Surrogate-model predictions

When rhombohedral B(01-12) on a rhombohedral NaHF<sub>2</sub>(01-12) substrate is calculated with estimated r2SCAN+rVV10, the W<sub>sep</sub> is 1.11 J m⁻².

When cubic NiMnSb(100) on a tetragonal Ba<sub>3</sub>TiS<sub>5</sub>(001) substrate is calculated with estimated r2SCAN+rVV10 (remark: this method failed a lab check: work of separation), the W<sub>sep</sub> is 1.16 J m⁻².

When hexagonal TaSi<sub>2</sub>(0001) on a rhombohedral GaF<sub>3</sub>(0001) substrate is calculated with estimated r2SCAN+rVV10 (remark: this method failed a lab check: work of separation), the W<sub>sep</sub> is 2 J m⁻².

We ran estimated r2SCAN+rVV10 on Pt(111) on Si-ended CoSi(111) (FeSi structure) (remark: this method has passed no lab check, and failed one on pairs that react) and found that its W<sub>sep</sub> is 3.99 J m⁻².

We ran estimated r2SCAN+rVV10 on P6/mmm YSi2(10-10) on Pnma PdSi(011) and found that its W<sub>sep</sub> is 1.85 J m⁻².

When the Al(001)/MgWO<sub>4</sub>(−111) (wolframite structure) interface is calculated with estimated r2SCAN+rVV10 (remark: this method failed a lab check: a work of adhesion's change between two substrates), the W<sub>sep</sub> is 1.26 J m⁻².

We ran estimated r2SCAN+rVV10 on the AgMg(110)/LaInO<sub>3</sub>(001) (orthorhombic perovskite structure) interface (remark: this method failed a lab check: a work of adhesion's change between two substrates) and found that its W<sub>sep</sub> is 1.76 J m⁻².

We ran estimated r2SCAN+rVV10 on TiSi<sub>2</sub>(010) [Cmcm] on an orthorhombic Pd<sub>7</sub>Se<sub>4</sub>(010) substrate and found that its W<sub>sep</sub> is 3.27 J m⁻².

We ran estimated r2SCAN+rVV10 on cubic TbZn(100) on a tetragonal WSi<sub>2</sub>(001) substrate and found that its W<sub>sep</sub> is 3.45 J m⁻².

We ran estimated r2SCAN+rVV10 on monoclinic Ga<sub>4</sub>GeO<sub>8</sub>(20-1) on a cubic AlSb(111)B substrate and found that its W<sub>sep</sub> is 0.92 J m⁻².

We ran estimated r2SCAN+rVV10 on tetragonal Y<sub>2</sub>BiO<sub>2</sub>(103) on a tetragonal W<sub>2</sub>B(101) substrate and found that its W<sub>sep</sub> is 2.28 J m⁻².

When cubic Nb<sub>3</sub>Sn(110) on a hexagonal Ti<sub>2</sub>GaC(10-10) substrate is calculated with estimated r2SCAN+rVV10, the W<sub>sep</sub> is 3.51 J m⁻².